Within ML-r2SCAN meta-GGA, a dilute solid solution of gallium in bcc Nb is found to have a heat of solution from its element of -0.79 eV. Within ML-r2SCAN meta-GGA, a dilute Mn solute in W [Im-3m] is found to have a heat of solution from its element of 0.63 eV. Within ML-r2SCAN meta-GGA, a dilute solid solution of indium in fcc Cu is found to have a heat of solution from its element of 0.38 eV. Within ML-r2SCAN meta-GGA, a dilute solid solution of platinum in β-Ca is found to have a heat of solution from its element of -1.45 eV. Within ML-r²SCAN+rVV10, a dilute solid solution of titanium in Sb [R-3m, No. 166] is found to have a heat of solution from its element of 0.70 eV. Within ML-r2SCAN meta-GGA, a dilute solid solution of strontium in As [I4/mmm, No. 139] is found to have a heat of solution from its element of -1.43 eV. A dilute Se solute in Sn [Pm-3n] was studied in ML-r2SCAN meta-GGA, where its heat of solution from its element equals -0.21 eV. Within ML-r2SCAN meta-GGA, a dilute solid solution of ruthenium in fcc Ga is found to have a heat of solution from its element of -0.64 eV. Within ML-r2SCAN meta-GGA, a dilute solid solution of silver in Ir [Fm-3m, No. 225] is found to have a heat of solution from its element of 1.61 eV. Within ML-r2SCAN meta-GGA, a dilute Sn solute in Ag [I4/mmm] is found to have a heat of solution from its element of 0.08 eV. A dilute solid solution of manganese in alpha-Al was studied in ML-r2SCAN meta-GGA, where its heat of solution from its element equals -0.61 eV.